Neither calculated nor measured, every value below is a machine-learned model's estimate of what the named method would find. Some random noise has been added.

Modelling the Co–Bi complex (Coᵢ–Bi_O) in ceria (CeO₂) (#225) with surrogate HSE06, one finds that the complex binding energy (energy released on pairing) for neutral pair from neutral constituents is 2.5 eV.
For the Liᵢ–Ti_Hf pair in ferroelectric orthorhombic hafnia, the binding energy (positive if they attract) (between neutral defects) at the surrogate HSE06 level of theory is 1.82 eV.
For a system consisting of a P–Fe defect pair (P_Te–Fe_Cd) in cubic CdTe, the surrogate HSE06 binding energy for neutral defects (isolated defects minus complex) is 1.6 eV.
Density functional theory with surrogate HSE06 puts the binding energy Eb (neutral defects, positive if bound) for a pair made of a Sn-for-Zn substitution and a Sb-for-S substitution in zinc-blende ZnS (F-43m, cubic) at about 3.65 eV.
The pair binding energy for neutral defects (energy released on pairing) for an interstitial gold atom paired with cadmium-site gallium in cadmium(II) telluride, according to surrogate HSE06, is 0.9 eV.
The table lists the surrogate HSE06 binding energy (positive if they attract) (between neutral defects) for the F–Cu complex (F_i–Cu_Zn) in zinc blende ZnS (F-43m) as 0.6 eV.
When a bromine-for-oxygen substitution complexed with a gallium-for-aluminum substitution in alpha-Al₂O₃ (#167) is treated with surrogate HSE06, the binding energy of the complex for neutral defects (positive means attraction) is 1.1 eV.
For reference, the surrogate HSE06 binding energy (positive if they attract) (between neutral defects) for the Nb_i–Sb_Y center in C-type Y2O3 is about 2.9 eV.
Result for the S–Zr complex (S_i–Zr_i) in sinoite (Si2N2O), surrogate HSE06 level, binding energy (positive if they attract) (between neutral defects): 5.1 eV.
At the surrogate HSE06 level, the binding energy (neutral pair relative to its separate neutral parts, positive if bound) for a vacant S site in ML WS2 after capturing a single vanadium adatom is about 3.63 eV.
Turning to ML MoS2 containing one In atom in place of a host Mo atom and Y occupying one Mo site as nearest neighbours (remark: all defects neutral), the surrogate HSE06 pairwise binding energy amounts to 0.73 eV.
We consider an interstitial vanadium atom paired with a Ca dopant on a Ti site in tetragonal STO, for which the surrogate HSE06 binding energy (positive if they attract) (between neutral defects) is 4.4 eV.
In the case of the Sc_Ga–Pt_Ga complex in cubic gallium(III) arsenide, the complex binding energy (neutral pair from neutral constituents, positive = bound) from surrogate HSE06 is 0.27 eV.
Turning to a single Pt adatom in the first coordination shell of a single Au adatom in ML WSe2, the surrogate HSE06 binding energy (drop in energy from two distant neutral defects to one neutral pair) amounts to about 2.7 eV.
Modelling interstitial Cu next to interstitial Hf in alpha-quartz GeO2 (P3121) with surrogate HSE06, one finds that the binding energy of the complex (energy cost of separating the pair) for neutral pair from neutral constituents is about 0.0 eV.
The table lists the surrogate HSE06 binding energy of the complex (neutral pair from neutral constituents, positive if bound) for a nearest-neighbor Al_i–H_i pair in θ-Al2O3 as 2.2 eV.
Entry for Ba on La's site next to Mn on La's site in hexagonal La2O3 (P-3m1): surrogate HSE06 binding energy (positive if they attract) (between neutral defects) = 1.15 eV.
